Output of a DFT surrogate for possibly hypothetical materials (not simulated directly)

With ML-DFT-r2SCAN, we obtain for an amorphous SiO₂/HfO₂ gate stack with 50% Mg–50% Zr oxide dipole layer (remark: a learned potential made the glass; this method failed a lab check; the HfO2 is largely crystalline) a gate threshold voltage shift of -0.186 V.
With ML-DFT-r2SCAN, we obtain for Al1 Au4 Cu2 Y1 [R-3m] an E_form of -0.40 eV atom⁻¹.
Calculations on the (001) surface of GdY2Zn4Pt [P21/m] with ML-DFT-r2SCAN yield a surface energy γ of 1.18 J/m^2.
Calculations on C2 Li1 O6 Y1 [C2/c] with ML-DFT-r2SCAN yield a valence-band hole effective mass of 3.6 m0.
Calculations on B1 C1 Li1 [P6₃/mmc] with ML-HSE06+D3 yield a predicted band gap E_g of 1.46 eV.
Calculations on MnPtSn [F-43m] with ML-DFT-r2SCAN yield a Drude plasma frequency of 6.39 eV.
With ML-DFT-r2SCAN, we obtain for In2 N3 Y1 [Cmc2₁] a mean linear CTE at room temperature of 3.7 ppm/K.
With ML-HSE06 + spin-orbit coupling, we obtain for the Cd₀.₈₇₅Hg₀.₁₂₅Te–Mg₀.₁₈₇₅Cd₀.₈₁₂₅Te heterointerface grown on MgTe(001) (remark: this method failed a lab check) a VBO (Hg₀.₁₂₅Cd₀.₈₇₅Te relative to Cd₀.₈₁₂₅Mg₀.₁₈₇₅Te) of 0.20 eV.